ML-r2SCAN predicts that the strontium scandium boride SrScB4 in Pbam, orthorhombic has an ωp of 3.06 eV. ML-r2SCAN predicts that Y3Sc5TcNiRu in Fm-3m has an ωp of 2.50 eV. ML-r2SCAN gives intermetallic Sc4Ru2PdTi in R-3m, rhombohedral an ωp of 3.26 eV. ML-r2SCAN gives intermetallic RhIr2Cu in P4mm, tetragonal an ωp of 6.10 eV. ML-r2SCAN gives the strontium zinc oxide Sr6Zn2O in P21/c, monoclinic an ωp of 1.78 eV. ML-r2SCAN gives intermetallic Zn3In5FePd15 in P-4m2, tetragonal an ωp of 4.11 eV. ML-r2SCAN predicts that Hf2FeIr in Fm-3m has an ωp of 4.30 eV. ML-r2SCAN gives intermetallic Er2NiRh3Ga4 in P-4m2, tetragonal an ωp of 4.30 eV.